Output of a DFT surrogate for possibly hypothetical materials.

[ML-r²SCAN] tetragonal BaAgGa₆ (No. 123): plasma energy ħω_p (r2SCAN) = 4.96 eV
[ML-r²SCAN+rVV10 with HSE06 band edges] Ta₂Se–1L-MoS₂ interface (remark: this method failed a lab check): Schottky barrier to the conduction band = 0.15 eV
[ML-HSE06] triclinic MgCdS₂ (No. 2), S antisite on the Cd site (SCd) (remark: further charges may be stable): charge-state transition level (1+/0) referenced to the VBM = 0.93 eV
[ML-r²SCAN] orthorhombic Ac₂GeSi₃ (No. 44): bare plasma frequency ωpl = 4.65 eV
[ML-HSE06+SOC] InₓAl₁₋ₓAs (x = 0.1875)/InₓGa₁₋ₓAs (x = 0.5), strained to InP (001) (remark: this method failed a lab check): hole barrier from In₀.₁₈₇₅Al₀.₈₁₂₅As into In₀.₅Ga₀.₅As = -0.35 eV
[ML-r²SCAN] orthorhombic LaScGa (No. 62): bulk modulus K = 54 GPa
[ML-r²SCAN] BaMg3Ag2 (P6/mmm): estimated band-gap energy = 0.00 eV
[ML-r²SCAN with HSE06 band edges] RuGa deposited on gallium antimonide (100) (remark: this method failed a lab check): Schottky barrier to the conduction band = 0.46 eV
[ML-r²SCAN] monoclinic Mg₂Mn(CN₂)₃ (No. 12): ΔEf = -0.54 eV atom⁻¹
[ML-r²SCAN+rVV10] monoclinic CsKSr₂Br₄Cl₂ (No. 15), at T = 300 K: lattice thermal conductivity κ_pure of isotopically pure material = 0.52 W/(m·K)
[ML-r²SCAN+rVV10] trigonal AgIn₂AsS₂ (No. 151): isotropic average of the lattice thermal conductivity tensor at 300 K without isotopic disorder (phonon Boltzmann equation, r2SCAN meta-GGA) = 1.10 W/(m·K)
[ML-HSE06] orthorhombic BaLuLiSe₃ (No. 63), (001) face, from the bulk band edges: valence band maximum below the vacuum level = 5.15 eV
[ML-r²SCAN] tetragonal In₂AsP (No. 115), (114) face: valence band maximum below the vacuum level = 5.22 eV
[ML-r²SCAN] orthorhombic AlFe₃Ni₁₆ (No. 41): G-modulus = 95 GPa
[ML-r²SCAN+rVV10] triclinic C₁₂H₁₁BrN₂O₂S (No. 2): bulk modulus K = 12.8 GPa
[ML-r²SCAN] solid solution of bismuth in rhodium at a temperature of 550 K: ΔG_seg at grain boundaries = -0.94 eV